Rough figures, taken from calculations and perturbed at random

compound; symmetry; case; theory; result
wurtzite ZnO; P63mc; vacancy on the Zn sublattice directly beside one Li atom in place of a host Zn atom; approximate HSE06; position of the -1/-2 level above the VBM 0.9 eV
cubic In2O3; -; interstitial H next to interstitial O; approximate HSE06; binding energy in the neutral charge state 0.37 eV
β-Ga2O3; C2/m; N_O substitution next to an extra, interstitial Ga atom; approximate HSE06; complex binding energy with E_F at the conduction band's bottom 1 eV
HfZrO4; Pc; Sc on Hf's site next to Ti on Hf's site, an ordered alloy; approximate HSE06; E(-2/-3) − E_VBM 5.38 eV